Within ML-r2SCAN+rVV10 shifted to the HSE06 gap, FrLuZnSe3 (Cmcm) is found to have a birefringence in the long-wavelength limit of 0.11. tetragonal ordered AmZr0.5Ti1.5Sb3O10 (P4/mmm) was studied in ML-r2SCAN shifted to the HSE06 gap with spin–orbit coupling, where its birefringence in the long-wavelength limit equals 0.07. Within ML-r2SCAN+rVV10 shifted to the HSE06 gap, tetragonal RbMnP (P4/nmm) is found to have a birefringence in the long-wavelength limit of 0.22. monoclinic CsLu(CO3)2 (C2/c) was studied in ML-r2SCAN shifted to the HSE06 gap, where its birefringence in the long-wavelength limit equals 0.11.